Learned estimates of DFT results (not calculations):

formula & space group & functional & remark & ω$_{max}$(Γ) [1/cm] \\
\hline
Hf3 Mn2 S8 & C2/m, no. 12 & ML-r2SCAN+rVV10 & without LO-TO splitting & 362 \\
As8 Bi15 Mo1 S12 & P3m1, no. 156 & ML-r2SCAN+rVV10 & without LO-TO splitting & 284 \\
MgPtIn5 & P4/mmm & ML-r2SCAN & without LO-TO splitting & 193 \\
Ge1 Sc4 Te3 & Cmmm, no. 65 & ML-r2SCAN & without LO-TO splitting & 256 \\
Li1 S2 V1 & P6$_3$/mmc, no. 194 & ML-r2SCAN+rVV10 & without LO-TO splitting & 450 \\
Ba2 S4 Si1 & Ama2, no. 40 & ML-r2SCAN+rVV10 & without LO-TO splitting & 523 \\
Au1 Ba1 H6 Na1 & F-43m, no. 216 & ML-r2SCAN & without LO-TO splitting & 2004 \\
As3 Cu2 Sr1 Ta1 & P4$_2$/mnm, no. 136 & ML-r2SCAN & without LO-TO splitting & 260 \\
RaCa9Cd2O12 & Cm & ML-r2SCAN & without LO-TO splitting & 511 \\
Hg3 Se4 Zn1 & Pmn2$_1$, no. 31 & ML-r2SCAN+rVV10 & without LO-TO splitting & 210 \\
Ga6 Sn1 Te10 & C2, no. 5 & ML-r2SCAN+rVV10 & without LO-TO splitting & 227 \\
Ag1 Al2 S8 Sc1 Sr2 Zn1 & P-1, no. 2 & ML-r2SCAN & without LO-TO splitting & 467 \\